Read every value below as a machine-learned estimate of what the stated method would give, not as a calculation or measurement. Some random noise has been added.

Here the segregation energy (final minus initial energy as the dopant leaves the semiconductor interior for the best interface site) for the N_Si substitutional defect at the interface of HfB2 on Si(001) (remark: an idealized interface) is given by ML-r2SCAN as -3.39 eV.
Based on ML-r2SCAN, the dopant segregation energy (best interface site relative to the semiconductor interior, negative if the interface is preferred) for Ge on a host lattice site at the junction of ScP and Si(001) (remark: an idealized interface) is estimated at 0.2 eV.
ML-r2SCAN predicts the minimum segregation energy (interface minus semiconductor interior, at the most favourable site) for one Cr atom in an interstitial position located at the Si(110)/TaGe2 boundary (remark: an idealized interface) to be -1.5 eV.
The energy of segregation (dopant at the optimal interface site minus dopant in the semiconductor) for a single Ta interstitial at an interface site in the Sb/Si(001) stack (remark: an idealized interface), according to ML-r2SCAN, is about -0.8 eV.
For a single Pt interstitial at the plane of contact between TaSi2 and Ge(110) (remark: an idealized interface), the ML-r2SCAN interface segregation energy (referenced to the dopant inside the semiconductor, negative if the best interface site attracts it) is -2.89 eV.
The interfacial segregation energy that ML-r2SCAN assigns to one Zn atom in an interstitial position at the Ca (fcc)/SiGe(001) interface (remark: an idealized interface) is -2.9 eV.
With the ML-r2SCAN functional, the best-site segregation energy for substitutional B at the Si(110) face beneath a layer of ZrSi (remark: an idealized interface) works out to about -1.5 eV.
The ML-r2SCAN data give the interfacial segregation energy (energy at the preferred interface site, taking the semiconductor interior as zero) for a single B interstitial in the interfacial region of Pt (fcc)/SiGe(110) (remark: an idealized interface) as -2.2 eV.
For the segregation energy (dopant energy at the best interface site minus that inside the semiconductor) of GdSi (FeB type) on SiGe(001) with substitutional S on the Si site at the interface (remark: an idealized interface), ML-r2SCAN yields -6.7 eV.
The dopant segregation energy obtained with ML-r2SCAN for an interstitial Ti atom placed at the HfRh3-on-Si(111) interface (remark: an idealized interface) is -2.19 eV.
The entry for one Cr atom in an interstitial position at the interface that Si(001) forms with Pt5Ga3 (relaxed from COD 1523253) (remark: an idealized interface) records the ML-r2SCAN segregation energy as -1.7 eV.
